Machine-learning estimates for real and hypothetical materials.

When orthorhombic Li2MgBeSi2O7 (#23) is calculated with ML-r2SCAN, quasi-harmonic to first order, the r²SCAN orientation-averaged coefficient of linear thermal expansion at room temperature is 7.8 ppm/K. We ran ML-r2SCAN with hybrid band edges on an Al0.9Pr0.1N/GaN stack (remark: a learned potential made the glass; this method failed a lab check; 4f levels left out) and found that its conduction-band offset (Al0.9Pr0.1N1 minus GaN) is 0.92 eV. We ran ML-r2SCAN on trigonal AlVCr3Re6Ir3Pd12 (#156) and found that its plasma energy is 2.81 eV. We ran ML-r2SCAN on the (121) facet of orthorhombic PrCoAl (#74) and found that its E_vac − EF is 3.18 eV.